# Values estimated by a neural network (not simulated directly)

Calculations on a sulfur-on-nitrogen antisite in Zr3S3N2 (Cm) with ML-HSE06 (remark: further charges may be stable) yield a trap level Et − Ev (+1/0) of 2.25 eV.